Estimates for ideal, clean interfaces

Within ML-predicted r2SCAN+rVV10, I-42d CdSnAs2(100) on F-43m GaP(100) is found to have a work of separation of 1.36 J/m².
tetragonal Nb5Se4 (110) on a tetragonal MnF2 (110) substrate was studied in ML-predicted r2SCAN+rVV10 (remark: this method failed a lab check: work of separation), where its work of separation equals 1.03 J/m².